Rough figures, taken from calculations and perturbed at random.

What does approximate r2SCAN+rVV10 with HSE06 band edges give for the VBO (WSeTe − HfSeS) of a bilayer with HfSeS on top of WSeTe (remark: unreliable, as it has next to no gap; this method failed a lab check: barrier for holes)? 1.58 eV.
Method: approximate r2SCAN+rVV10 with HSE06 band edges; property: VBO (MoSi<sub>2</sub>N<sub>4</sub> − MgBr<sub>2</sub>); structure: a bilayer with MgBr<sub>2</sub> on top of MoSi<sub>2</sub>N<sub>4</sub> (remark: this method failed a lab check: barrier for holes); value: 1.79 eV.
For reference, the approximate r2SCAN+rVV10 with HSE06 band edges VBO (TeO<sub>2</sub> − AlOCl) for a bilayer with AlOCl on top of TeO<sub>2</sub> (remark: this method failed a lab check: barrier for holes) is 2.29 eV.
When a bilayer with SnSb<sub>2</sub>Te<sub>4</sub> on top of PbI<sub>2</sub> (remark: this method failed a lab check: barrier for holes) is treated with approximate r2SCAN+rVV10 with HSE06 band edges, the VBO (PbI<sub>2</sub> − SnSb<sub>2</sub>Te<sub>4</sub>) is -1.7 eV.
Going by approximate r2SCAN+rVV10 with HSE06 band edges, the VBO (HfS<sub>2</sub> − CdCl<sub>2</sub>) for a bilayer with CdCl<sub>2</sub> on top of HfS<sub>2</sub> (remark: this method failed a lab check: barrier for holes) should be about 2.19 eV.
This section concerns a bilayer with Ca(OH)<sub>2</sub> on top of WSe<sub>2</sub> (remark: this method failed a lab check: barrier for holes), whose VBO (WSe<sub>2</sub> − Ca(OH)<sub>2</sub>) in approximate r2SCAN+rVV10 with HSE06 band edges is about 0.59 eV.
For the VBO (WS<sub>2</sub> − Mo<sub>0.25</sub>W<sub>0.75</sub>Se<sub>2</sub>) of Mo0.25W0.75Se2 on WS2 (remark: this method failed a lab check: barrier for holes), approximate r2SCAN+rVV10 with HSE06 band edges yields -0.28 eV.
For reference, the approximate r2SCAN+rVV10 with HSE06 band edges VBO (arsenene − MoTe<sub>2</sub>) for a bilayer with MoTe<sub>2</sub> on top of arsenene (remark: this method failed a lab check: barrier for holes) is -0.15 eV.
